Surrogate-model predictions

wurtzite AlN [P6_3mc, hexagonal], K–Fe complex (K_{Al}–Fe_{Al}) by ML-HSE06 → association energy for Fe_{Al}^× + K_{Al}′′ → (Fe_{Al}–K_{Al})′′ (energy released on pairing) 0.35 eV
m-ZrO2, Ti–Mo complex (Ti_{Zr}–Mo_{Zr}) by ML-HSE06 → association energy for Mo_{Zr}^× + Ti_{Zr}^× → (Mo_{Zr}–Ti_{Zr})^× (energy released on pairing) 0.08 eV
bixbyite In2O3, Hf_{i} diffusion, q = +2 by estimated HSE06 → migration barrier 1.95 eV
alpha-quartz SiO2, Te–Sn complex (Te_{O}–Sn_{Si}) by ML-predicted HSE06 (remark: shallow levels aren't counted) → E(2+/+) - E_VBM 1.22 eV